# Learned estimates of DFT results (not first-principles results)

AuNi3(11-20) [No. 194] / ML-DFT (r2SCAN) / work function Φ 4.62 eV
Ni2Se(001) [No. 141] / an ML model of the study of adsorption in HSE06 (starting from r2SCAN+rVV10's structures) / HSE06-calculated sulfur adsorption energy ΔE_S 0.46 eV
monolayer phosphorene on Cd(10-10) / ML-r2SCAN+rVV10 / unrelaxed work of adhesion 0.51 J m⁻²
W3Na2Cs2O11 [No. 139], neutral vacant Na site (Va_Na), under sodium-rich conditions / ML-DFT (r2SCAN) / formation energy 5.17 eV
amorphous Sb–Se–S (17 at.% Sb, 78 at.% Se and 5 at.% S) / ML-r2SCAN+rVV10 (remark: a learned potential made the glass) / energy of formation ΔEf 0.00 eV per atom
ZnBa(110) [No. 2] / an ML model of the study of adsorption in HSE06 (starting from r2SCAN's structures) / HSE06-calculated hydrogen adsorption energy ΔE_H -0.47 eV
amorphous InGaHfOx (In:Ga:Hf = 66:27:7) / ML-r2SCAN+rVV10 (remark: a learned potential made the glass) / elastic modulus 113 GPa
Sc6AsSe3 [No. 11] / ML-hybrid DFT (HSE06) / estimated Eg 0.00 eV
Cd3SbO4(BO3) [Pna21] / ML-DFT (r2SCAN) / estimated Eg 1.74 eV
SnNi3Ba3 [No. 176] / ML-DFT (r2SCAN) / heat of formation -0.22 eV per atom
AlCd2ZnLiO5 [No. 36] / ML-hybrid DFT (HSE06) / estimated Eg 2.68 eV
amorphous Si46Ti30Sc24 oxynitride with 38% N / ML-DFT (r2SCAN) (remark: a learned potential made the glass) / estimated bandgap with tail states 2.15 eV
Pm-3m ThTe(111) on Pmc21 InGaN2(100) [wurtzite (11-20)] / ML-r2SCAN+rVV10 (remark: this method failed a lab check) / interface separation energy 2.74 J m⁻²
AuCuS(130) [No. 63] / ML-DFT (r2SCAN) / valence band maximum below the vacuum level 5.30 eV
amorphous Si-Al-Ti-O-N (cation ratio Si:Al:Ti = 70:23:7, N/(N+O) = 0.05) / an ML model of a learned potential / density 2.37 g/cm3
brownmillerite-type FeScSr2O5, Fe-on-Sc antisite (Fe_Sc), in the growth regime where the defect forms most readily / ML-r2SCAN with HSE06 band edges (remark: further charges may be stable) / defect formation energy at mid-gap 0.09 eV
Zr20GaCu4AsP8 [Amm2] / ML-DFT (r2SCAN) / bulk modulus K 144 GPa
3C-silver, Hf at infinite dilution / ML-DFT (r2SCAN) / dissolution energy from the elemental solute 0.55 eV
Fe4CdMgO8 [No. 216] / ML-r2SCAN+U / estimated Eg 2.05 eV
Cmc21 Si2N2O(110) on I-42d CuAlSe2(101) / ML-r2SCAN+rVV10 (remark: this method failed a lab check) / interface separation energy 1.17 J m⁻²
Ga5OsRu2Pd4(001) [No. 123] / an ML model of the study of adsorption in HSE06 (starting from r2SCAN's structures) / HSE06-calculated sulfur adsorption energy ΔE_S -0.90 eV
C10H10F6O [No. 2] / ML-r2SCAN+rVV10 (remark: without LO-TO splitting) / highest optical phonon frequency at Γ 3034 1/cm
amorphous Ga–Ge–Si–Te (19 at.% Ga, 29 at.% Ge, 16 at.% Si and 36 at.% Te) / ML-DFT (r2SCAN) (remark: a learned potential made the glass) / zero-frequency dielectric constant 18.9
Bi2Sc3Te(21-31) [No. 189] / ML-r2SCAN+rVV10 / surface energy 0.88 J m⁻²